Estimates from a network trained on simulations for real and hypothetical materials:

With ML-r²SCAN with hybrid band edges, we obtain for Ga0.8Nd0.2O1.5 in contact with InP (remark: a learned potential made the glass; this method failed a lab check; 4f levels left out) an E_c(Ga0.8Nd0.2O1.5) - E_c(InP) of 1.03 eV.
Calculations on ScAsO4 in contact with 4H-SiC with ML-r²SCAN with hybrid band edges (remark: a learned potential made the glass; this method failed a lab check) yield an E_c(ScAsO4) - E_c(4H-SiC) of 0.84 eV.
Calculations on Nb0.7N0.3O2.5 in contact with 1L WS2 with ML-r²SCAN with hybrid band edges (remark: a learned potential made the glass; this method failed a lab check) yield an E_c(Nb0.7N0.3O2.5) - E_c(WS2) of -0.26 eV.
With ML-r²SCAN with hybrid band edges, we obtain for Sr2Ho2O5 in contact with GaN (remark: a learned potential made the glass; this method failed a lab check; 4f levels left out) an E_c(Sr2Ho2O5) - E_c(GaN) of 1.31 eV.
With ML-r²SCAN with hybrid band edges, we obtain for Al0.7Ga0.3O1.5 in contact with GaN (remark: a learned potential made the glass; this method failed a lab check) an E_c(Al0.7Ga0.3O1.5) - E_c(GaN) of 1.74 eV.
With ML-r²SCAN with hybrid band edges, we obtain for Ta0.8Si0.2O2.06N0.23 in contact with 1L MoTe2 (remark: a learned potential made the glass; this method failed a lab check) an E_c(Ta0.8Si0.2O2.06N0.23) - E_c(MoTe2) of 0.44 eV.
Calculations on Ta0.9La0.1O2.4 in contact with Ge with ML-r²SCAN with hybrid band edges (remark: a learned potential made the glass; this method failed a lab check) yield an E_c(Ta0.9La0.1O2.4) - E_c(Ge) of 1.73 eV.
Calculations on amorphous Y0.8Sr0.2O1.2N0.13 on GaAs with ML-r²SCAN with hybrid band edges (remark: a learned potential made the glass; this method failed a lab check) yield an E_c(Y0.8Sr0.2O1.2N0.13) - E_c(GaAs) of 1.47 eV.
With ML-r²SCAN with hybrid band edges, we obtain for amorphous Al0.5Si0.5O1.5As0.17 on GaN (remark: a learned potential made the glass; this method failed a lab check) an E_c(Al0.5Si0.5O1.5As0.17) - E_c(GaN) of 3.22 eV.
With ML-r²SCAN with hybrid band edges, we obtain for Be0.9Zr0.1O1.1 in contact with Ge (remark: a learned potential made the glass; this method failed a lab check) an E_c(Be0.9Zr0.1O1.1) - E_c(Ge) of 3.60 eV.
With ML-r²SCAN with hybrid band edges, we obtain for LaYO3 in contact with 1L WSe2 (remark: a learned potential made the glass; this method failed a lab check) an E_c(LaYO3) - E_c(WSe2) of 2.98 eV.
Calculations on B0.8Be0.2O0.85N0.37 in contact with 4H-SiC with ML-r²SCAN with hybrid band edges (remark: a learned potential made the glass; this method failed a lab check) yield an E_c(B0.8Be0.2O0.85N0.37) - E_c(4H-SiC) of 3.06 eV.
Calculations on amorphous HfZrO4 on InGaAs2 with ML-r²SCAN with hybrid band edges (remark: a learned potential made the glass; this method failed a lab check) yield an E_c(HfZrO4) - E_c(InGaAs2) of 2.56 eV.
Calculations on amorphous Y0.7La0.3O1.5 on monolayer WSe2 with ML-r²SCAN with hybrid band edges (remark: a learned potential made the glass; this method failed a lab check) yield an E_c(Y0.7La0.3O1.5) - E_c(WSe2) of 2.88 eV.
Calculations on Ho0.9Ca0.1O1.45 in contact with 4H-SiC with ML-r²SCAN with hybrid band edges (remark: a learned potential made the glass; this method failed a lab check; 4f levels left out) yield an E_c(Ho0.9Ca0.1O1.45) - E_c(4H-SiC) of -0.27 eV.
With ML-r²SCAN with hybrid band edges, we obtain for Ge0.9Zr0.1O1.1 in contact with InP (remark: a learned potential made the glass; this method failed a lab check) an E_c(Ge0.9Zr0.1O1.1) - E_c(InP) of 1.71 eV.
With ML-r²SCAN with hybrid band edges, we obtain for Hf0.9Nb0.1O2.05 in contact with 3C-SiC (remark: a learned potential made the glass; this method failed a lab check) an E_c(Hf0.9Nb0.1O2.05) - E_c(3C-SiC) of 1.89 eV.
Calculations on SmTiO3 in contact with 1L WSe2 with ML-r²SCAN with hybrid band edges (remark: a learned potential made the glass; this method failed a lab check; 4f levels left out) yield an E_c(SmTiO3) - E_c(WSe2) of 1.72 eV.
Calculations on Sr0.8B0.2O1.1 in contact with 4H-SiC with ML-r²SCAN with hybrid band edges (remark: a learned potential made the glass; this method failed a lab check) yield an E_c(Sr0.8B0.2O1.1) - E_c(4H-SiC) of -0.34 eV.
Calculations on Be0.9Hf0.1O1.1 in contact with Ge with ML-r²SCAN with hybrid band edges (remark: a learned potential made the glass; this method failed a lab check) yield an E_c(Be0.9Hf0.1O1.1) - E_c(Ge) of 3.78 eV.
Calculations on amorphous Ta0.9Zr0.1O2.45 on GaN with ML-r²SCAN with hybrid band edges (remark: a learned potential made the glass; this method failed a lab check) yield an E_c(Ta0.9Zr0.1O2.45) - E_c(GaN) of 1.26 eV.
Calculations on Sn0.9La0.1O1.19N0.51 in contact with 4H-SiC with ML-r²SCAN with hybrid band edges (remark: a learned potential made the glass; this method failed a lab check) yield an E_c(Sn0.9La0.1O1.19N0.51) - E_c(4H-SiC) of -1.50 eV.
Calculations on SrTiO3 in contact with GaN with ML-r²SCAN with hybrid band edges (remark: a learned potential made the glass; this method failed a lab check) yield an E_c(SrTiO3) - E_c(GaN) of 1.69 eV.
With ML-r²SCAN with hybrid band edges, we obtain for Be0.7Ho0.3O1.15 in contact with Si (remark: a learned potential made the glass; this method failed a lab check; 4f levels left out) an E_c(Be0.7Ho0.3O1.15) - E_c(Si) of 2.29 eV.